All results below come from a machine-learned surrogate that estimates what the named method would give; none is a calculation or measurement. Some random noise has been added.

Within the ML-HSE approximation, the pair binding energy (positive = bound) for neutral defects for N(P)–Se(P) in zincblende gallium monophosphide takes the value about 0.6 eV.
Evaluating the E$_{bind}$ for neutral defects (> 0 is attractive) for a vacancy of O next to Au on Hf's site in monoclinic HfO2 (P21/c) with ML-HSE gives 6.66 eV.
ML-HSE predicts the binding energy (positive if they attract) (between neutral defects) for a Pd-for-B substitution paired with Ru at an interstitial site (Pd_{B}–Ru_{i}) in cubic BAs to be 1.97 eV.
The short answer is that the ML-HSE binding energy (positive if they attract) (between neutral defects) for the S-Al pair (S_i–Al_i) in β-silicon nitride (P63/m) is 4.2 eV.
Here the binding energy E_b for neutral defects (> 0 is attractive) for As on Se's site next to Be on W's site in 2H-WSe2 (P63/mmc) is given by ML-HSE as 0.2 eV.
